Machine-learning estimates, not calculations

Cu(001) on Pt-ended PtCoO2(0001) (delafossite structure) / ML-estimated r²SCAN+rVV10 (remark: this method has passed no lab check, and failed one on pairs that react) / W_sep: 5.1 J/m^2
film of cubic TiW(100) [bcc (100)] on rhombohedral Bi₂Te₃(0001) / ML-estimated r²SCAN+rVV10 (remark: this method failed a lab check: work of separation) / W_sep: 2.3 J/m^2
film of β-Mo₂N(001) on cubic HoTl(100) / ML-estimated r²SCAN+rVV10 / W_sep: 3.1 J/m^2
film of hexagonal Zr₅Ge₃(101̄0) on cubic Rb₂Se(110) / ML-estimated r²SCAN+rVV10 (remark: this method failed a lab check: work of separation) / W_sep: 1 J/m^2
film of stannite Cu₂CdGeTe₄(001) on trigonal HfS₂(0001) / ML-estimated r²SCAN+rVV10 / W_sep: 0.3 J/m^2
film of MAX-phase Zr₂InN(0001) on hexagonal Cr₂AlC(0001) / ML-estimated r²SCAN+rVV10 / W_sep: 4.8 J/m^2
film of fluorite ThO₂(110) on orthorhombic Ca₂SnO₄(101) / ML-estimated r²SCAN+rVV10 / W_sep: 1.4 J/m^2
Ti(0001) on top of HfO₂(111) (baddeleyite type) / ML-estimated r²SCAN+rVV10 (remark: this method failed a lab check: a work of adhesion's change between two substrates) / W_sep: 2.8 J/m^2
film of monoclinic As₂Te₃(001) on orthorhombic YFeO₃(100) / ML-estimated r²SCAN+rVV10 / W_sep: 0.6 J/m^2
film of tetragonal TiAlN₂(001) [rock salt (100)] on L12 ThRh₃(111) / ML-estimated r²SCAN+rVV10 / W_sep: 2.9 J/m^2
film of bcc Ra(100) on TaN(101̄1) [P6̄2m] / ML-estimated r²SCAN+rVV10 / W_sep: 1.4 J/m^2
film of B2 HoMg(100) on cubic YNiBi(110) / ML-estimated r²SCAN+rVV10 (remark: this method failed a lab check: work of separation) / W_sep: 2.1 J/m^2